Values estimated by a neural network for known or invented materials:

Task: estimate the ML-r2SCAN+rVV10 result for Zn2SiTe4 (I-42m).
Answer: isotope-pure κ<sub>ph</sub> at T = 300 K, averaged over directions (BTE, r2SCAN) 5.6 W/(m·K)

Q: What does ML-DFT (r2SCAN) give for Mg<sub>2</sub>MnNbNi<sub>9</sub>Ti<sub>8</sub> (R3, #146)?
A: The Drude plasma frequency is 2.03 eV.

Q: What does ML-DFT (r2SCAN) give for a (001)-oriented surface of AsCrZr (Pnma, #62)?
A: The surface energy is 1.76 J m⁻².

Task: estimate the ML-hybrid DFT (HSE06) result for Bi<sub>2</sub>Cl<sub>3</sub>O<sub>6</sub> (P2<sub>1</sub>/c, #14).
Answer: estimated VBM–CBM gap 0.72 eV